## Y5Sn2S2 in Cmce
ML-r2SCAN results
G-modulus: 36.1 GPa

## (10-110)-oriented TlPrS2 surface in R-3m, from the bulk band edges
ML-r2SCAN+rVV10 results
remark: 4f levels left out
ionization energy: 4.60 eV

## FeCo6Ga3 in R3m
ML-r2SCAN results
unscreened plasma frequency: 5.38 eV

## monolayer PtSe2/NiTe2 interface
ML-r2SCAN+rVV10 with HSE06 band edges results
remark: this method failed a lab check
electron barrier height: 0.68 eV

## ZnIn2O4 in Fd-3m
ML-r2SCAN+rVV10 results
bulk modulus B: 162 GPa

## Y4AuSeS2 in P2/m
ML-r2SCAN results
unscreened plasma frequency: 3.05 eV

## melt-quenched amorphous 37Ga2O3·31.1In2O3·31.9TiO2
ML-r2SCAN results
remark: a learned potential made the glass
static dielectric constant: 15.6

## hexagonal Nd(0001)/emplectite BiCuS2(100) junction
ML-r2SCAN+rVV10 results
remark: this method failed a lab check
work of interfacial separation: 3.13 J/m^2